Estimates for ideal, clean interfaces

Formula & Functional & Remark & Work of separation [J/m²] \\
\hline
Pnma CoB(001) on Fm-3m YB12(111) & ML-estimated r²SCAN+rVV10 & - & 5.33 \\
cubic TiRu(110)/cubic Rb$_2$PbCl$_6$(110) & ML-estimated r²SCAN+rVV10 & this method failed a lab check: work of separation & 2.14 \\
hexagonal Zr(10$\bar{1}$0)/rhombohedral RbNdO$_2$(10$\bar{1}$4) & ML-estimated r²SCAN+rVV10 & this method failed a lab check: work of separation & 1.28 \\
cubic LaPt$_2$(110)/bcc Ta(100) & ML-estimated r²SCAN+rVV10 & - & 3.91 \\